Estimated by a model fitted to DFT

crystal, method, remark, work of separation [J/m²]
Cu (001) coating on NiGe (111), ML-estimated r2SCAN+rVV10, "this method has passed no lab check, and failed one on pairs that react", 2.71
I4/mmm In(110) on Fm-3m HoN(100), ML-estimated r2SCAN+rVV10, this method failed a lab check: work of separation, 1.22
R3m InSe(0001) on Pm-3m KMnF3(111), ML-estimated r2SCAN+rVV10, -, 0.24
MgB2 (10-10) (P6/mmm)/MoTe2 (001) (P2_1/m) junction, ML-estimated r2SCAN+rVV10, -, 1.33
P-6m2 WC(10-10) on Pnma SrSnO3(001), ML-estimated r2SCAN+rVV10, this method failed a lab check: work of separation, 2.04
CuAlS2 (110) (I-42d)/Sr2SnS4 (100) (Ama2) junction, ML-estimated r2SCAN+rVV10, -, 0.75
CoSi2 (111) (Fm-3m)/Au (110) (Fm-3m) junction, ML-estimated r2SCAN+rVV10, -, 2.45
Ge2ON2 (110) (Cmc2_1)/PtO2 (010) (Pnnm) junction, ML-estimated r2SCAN+rVV10, -, 1.71